Estimates for ideal, clean interfaces

formula, theory, work of separation per unit area [J/m2]
rhombohedral SrCN2 (11-20)/tetragonal AgTcO4 (112) junction, ML-estimated r2SCAN+rVV10, 0.92